{"compound": "As2Ba2Mg2O", "space_group": "C2/c, monoclinic", "method": "ML-r2SCAN meta-GGA", "remark": "without LO-TO splitting", "top optical phonon [cm⁻¹]": 482}
{"compound": "As4BaSr5", "space_group": "C2/m, monoclinic", "method": "ML-r2SCAN+rVV10", "remark": "without LO-TO splitting", "top optical phonon [cm⁻¹]": 180}
{"compound": "Fe6Ge4Mg", "space_group": "R-3m, rhombohedral", "method": "ML-r2SCAN meta-GGA", "remark": "without LO-TO splitting", "top optical phonon [cm⁻¹]": 332}
{"compound": "C10H16ClNO", "space_group": "P21, monoclinic", "method": "ML-r2SCAN+rVV10", "remark": "without LO-TO splitting", "top optical phonon [cm⁻¹]": 3341}
{"compound": "BaF4K2", "space_group": "I41/amd, tetragonal", "method": "ML-r2SCAN meta-GGA", "remark": "without LO-TO splitting", "top optical phonon [cm⁻¹]": 315}
{"compound": "Heusler Co2MnSn", "method": "ML-r2SCAN meta-GGA", "remark": "without LO-TO splitting", "top optical phonon [cm⁻¹]": 249}
{"compound": "Na3La2PuTe6", "space_group": "C2/m", "method": "ML-r2SCAN+rVV10", "remark": "without LO-TO splitting", "top optical phonon [cm⁻¹]": 161}
{"compound": "BaSrBr4", "space_group": "R-3m", "method": "ML-r2SCAN+rVV10", "remark": "without LO-TO splitting", "top optical phonon [cm⁻¹]": 146}